Estimates, from a fitted model

# ML-estimated optical dielectric constant; ML-estimated energy gap [electron-volts]; ML-estimated zero-frequency dielectric constant; ML-estimated formation enthalpy [eV/atom]
ZnGe$_3$Bi$_3$F$_{23}$ is 2.5 5.26 11.2 -2.5
BiAs$_3$P$_2$ is 21 0.38 30.4 -0.03
EuBr$_3$ is 4.3 2.45 8.0 -2.0
TaPrSe$_4$ is 11 0.81 23.0 -1.4
Sc$_2$Cu$_2$Si$_4$O$_{13}$ is 3.0 3.54 7.9 -2.9
ZnI is 5.0 3.38 7.4 -0.62
BaIN3 is 3.7 3.90 8.8 -0.67
Ge$_{0.07}$Sn$_{0.93}$S is 13 1.15 31.4 -0.50
K$_3$Sr$_2$Br$_7$ is 2.7 6.33 6.1 -2.3
ZrV$_7$O$_{12}$ is 7.8 0.39 22.9 -2.7
Si0.97Dy0.03 is 13 0.72 13.5 -0.02
CuYb$_2$O$_4$ is 5.5 2.43 17.0 -2.9
Fe$_2$S$_3$ (R$\bar{3}$c) is 15 0.66 20.8 -0.54
EuBr$_2$ is 3.3 3.53 7.9 -2.4
CoRb$_5$O$_4$ is 3.1 1.28 8.6 -1.4
CrTlTe$_2$ is 15 0.08 23.8 -0.38
Pb$_{0.4}$Sn$_{0.6}$I$_2$ is 7.5 2.13 25.4 -0.52
Zr$_9$Br$_3$N$_{11}$ is 7.0 2.70 21.7 -1.8
MnCuP$_2$O$_7$ (P2$_1$/c) is 3.2 2.38 8.4 -2.2
Bi0.24Y0.76VO4 is 4.4 2.95 17.6 -2.9
RhAsO$_4$ is 5.7 1.91 9.5 -1.2
MnYbAsO is 9 0.68 19.3 -1.9
CdCl is 4.2 3.54 12.8 -1.0
PbZr$_{0.1}$Ti$_{0.9}$O$_3$ (P4mm) is 5.8 3.65 133 -2.5
Ba2Ni2Co12O22 is 6.1 0.89 11.3 -1.5
Mg0.86Sr0.14O is 3.1 6.75 11.2 -3.1
Al$_{0.12}$Ga$_{0.38}$In$_{0.5}$P$_{0.99}$Si$_{0.01}$ (F$\bar{4}$3m) is 9 2.05 11.8 -0.45
YDyO$_3$ (Pnma) is 3.9 5.79 20.6 -3.9
Cd$_2$Si (Fm$\bar{3}$m) is 17 0.53 22.4 0.03
KAl6InSe2S9 is 4.5 3.24 8.4 -1.3
SnCl$_4$ is 2.9 4.64 4.53 -1.1
Tm$_2$Li$_5$F$_{11}$ is 2.1 10.60 8.3 -3.7